Crystal; Space group; System; Theory; Remark; (-1/0) thermodynamic transition level above the valence band edge [eV]
Al4(P2S6)3; C2, monoclinic; Br substituting for S (Br_S); ML-r2SCAN+rVV10 with HSE06 band edges; further charges may be stable; 2.02
KBeInF6; P21/m, monoclinic; Fe substituting for Be (Fe_Be); ML-DD-RSH-CAM; further charges may be stable; 9.34
Rb5EuMo4WO19; P2/m, monoclinic; Ir substituting for Eu (Ir_Eu); ML-r2SCAN with HSE06 band edges; further charges may be stable; 3.06
ordered In0.75Al0.25P; P-43m, cubic; Zn substituting for In (Zn_In); ML-r2SCAN+rVV10 with HSE06 band edges; further charges may be stable; 0.07
magnesium metagermanate; C2/c, monoclinic; N substituting for O (N_O); ML-r2SCAN with HSE06 band edges; further charges may be stable; 2.17
Zn2AlPN4; C2/c, monoclinic; N-on-Al antisite defect (N_Al); ML-HSE06; further charges may be stable; 2.10
Nb2S9; P-1, triclinic; N substituting for S (N_S); ML-r2SCAN+rVV10 with HSE06 band edges; further charges may be stable; 0.93
BaGa2Si3O10; P21/m, monoclinic; C substituting for O (C_O); ML-r2SCAN with HSE06 band edges; further charges may be stable; 3.50
Ca(PF6)F; P-1, triclinic; S substituting for F (S_F); ML-HSE06; further charges may be stable; 5.34
Sr4O3F2; R-3m, rhombohedral; F vacancy (V_F); ML-r2SCAN with HSE06 band edges; further charges may be stable; 4.64
Bi2SnO5; Cmc21, orthorhombic; Sn vacancy (V_Sn); ML-r2SCAN with HSE06 band edges; further charges may be stable; 1.28
CAS2; P-1, triclinic; La substituting for Ca (La_Ca); ML-HSE06; further charges may be stable; 6.43
Sr4Nb2O9; P63/m, hexagonal; Ti substituting for Nb (Ti_Nb); ML-HSE06; further charges may be stable; 1.33
AgZn2GaS4; I-42m, tetragonal; Ga vacancy (V_Ga); ML-HSE06; further charges may be stable; 1.14
Sr4AlNbO8; P21/c, monoclinic; Li substituting for Sr (Li_Sr); ML-HSE06; further charges may be stable; 0.84
gallium arsenate; P3121, trigonal; C substituting for As (C_As); ML-DD-RSH-CAM; further charges may be stable; 4.22